# A fitted model's guesses for known or invented materials (not first-principles results)

Formula	Functional	Remark	Formation energy relative to the pure elements [eV per atom]
amorphous Y43As43Hf14 oxide	ML-r2SCAN+rVV10	a learned potential made the glass	-2.91